Rough figures, taken from calculations and perturbed at random

Compound, Space group, System, Method, Remark, Result
zinc-blende GaP, -, missing gallium atom beside substitutional zinc on the gallium sublattice, approximate HSE06, Zn_Ga–v_Ga can rearrange into a lower defect; v_Ga can rearrange into a lower defect, binding energy of the -4 complex -1.09 eV
α-Al2O3, R-3c, substitutional Zr on the Al site immediately neighbouring one F atom in place of a host O atom, approximate HSE06, -, "energy lowering upon pairing, F_O(+1) + Zr_Al(-1) → F_O–Zr_Al(0) 0.91 eV"
alpha-quartz SiO2, P3221, complex of an As_Si substitution and Zr replacing a Si atom, approximate HSE06, the host may rearrange around As_Si–Zr_Si(-1), binding energy (positive if they attract) (As_Si(-1) + Zr_Si(0) → As_Si–Zr_Si(-1)) 1.76 eV
"crystalline InGaZnO4, with Ga and Zn ordered in rows", -, H_i interstitial beside a vacant Ga site, approximate HSE06, the host may rearrange around v_Ga–H_i(0); the host may rearrange around v_Ga(0); v_Ga can rearrange into a lower defect, neutral-state association energy 2.96 eV
C, Fd-3m, Mg_C substitutional defect as a nearest neighbour of the As-on-C substitution, approximate HSE06, -, charge-conserving binding energy for As_C(+1) + Mg_C(-1) → As_C–Mg_C(0) 2.21 eV
wurtzite ZnO, -, sulfur on the oxygen site paired with a Sn_Zn substitution, approximate HSE06, the host may rearrange around S_O(+2), binding energy evaluated at the valence band's top -0.2 eV
rock-salt MgO, -, aluminum on the magnesium site next to nitrogen at an oxygen site, approximate HSE06, -, charge-conserving binding energy for Al_Mg(+1) + N_O(0) → Al_Mg–N_O(+1) 0.47 eV
α-GaN, -, nearest-neighbor pair of interstitial F and Si substituting for Ga, approximate HSE06, Si_Ga–F_i(+2) can rearrange into a lower defect; F_i can rearrange into a lower defect, binding energy of the pair in charge state +2 -1.06 eV
m-HfO2, -, Nb_Hf substitutional defect adjacent to C on the O sublattice, approximate HSE06, -, energy gain upon C_O(-2) + Nb_Hf(0) → C_O–Nb_Hf(-2) 0.54 eV
4H-SiC, -, germanium substituting for silicon paired with silicon replacing a carbon atom, approximate HSE06, Ge_Si–Si_C(0) can rearrange into a lower defect, binding energy when E_F lies at the conduction band's bottom 0.17 eV
wurtzite AlN, -, Zr_Al-V_N complex, approximate HSE06, -, defect-pair binding energy for Zr_Al(0) + v_N(-1) → Zr_Al–v_N(-1) 3.14 eV
zinc-blende ZnSe, -, N on Se's site next to a vacancy of Zn, approximate HSE06, N_Se–v_Zn can rearrange into a lower defect, pair binding energy for a Fermi level at mid-gap -0.07 eV